However they are worded, all statements below give machine-learned estimates of the named method's results, not calculations or measurements. Some random noise has been added.

With ML-HSE06, the pairing energy for neutral defects (isolated defects minus complex) for a substitutional Mo impurity at the B site adjacent to a substitutional S impurity at the N site in boron nitride (F-43m) is 0.46 eV.
At the ML-HSE06 level, the pair binding energy (neutral pair from neutral constituents, positive means attraction) for interstitial Li next to interstitial Nb in diamond cubic Si (Fd-3m) is 0.9 eV.
For reference, the ML-r2SCAN interfacial segregation energy for substitutional Se on the Si site located at the Si(001)/ScGe boundary (remark: an idealized interface) is -3.3 eV.
Note that the ML-r²SCAN+rVV10 relaxed work of separation for the Na(110)/LaAlO3(11-20) (rhombohedral perovskite type) interface with C at an areal density of 8.7 nm^-2 (remark: this method failed a lab check: a work of adhesion's change between two substrates) is 0.8 J m-2.
For the RuAl(110)/Al2O3(100) (β-gallia structure) junction incorporating 2.0 Mg atoms per square nanometre (remark: this method failed a lab check: a work of adhesion's change between two substrates), the work of separation (relaxed separated slabs minus the joined interface, per unit area, with the impurity on its preferred side) at the ML-r²SCAN+rVV10 level of theory is 0.8 J m-2.
The predicted minimum segregation energy (interface minus semiconductor interior, at the most favourable site) for one Be atom in place of a host Si atom at the plane of contact between PtIn2 and Si(001) (remark: an idealized interface), using ML-r2SCAN, is -2.06 eV.
Note on Sr on Si's site next to interstitial Fe in zinc-blende SiGe (F-43m, an ordered alloy): binding energy (positive if they attract) (between neutral defects) with ML-HSE06 is about 1.9 eV.
The ML-HSE06 result for the binding energy (positive if they attract) (between neutral defects) of the Zr-Au pair (Zr_Si–Au_Si) in Si is 1.36 eV.
The ML-HSE06 functional places the complex binding energy (neutral pair from neutral constituents, positive = bound) for a complex of a hydrogen atom occupying a selenium lattice site and a niobium atom occupying a zinc lattice site in cubic zinc(II) selenide at 2.1 eV.
